ML estimates for known or invented materials.

According to ML-DFT (r2SCAN), the (001) surface of In36AlBi35O [Cm] has a surface energy of 0.2 J/m2.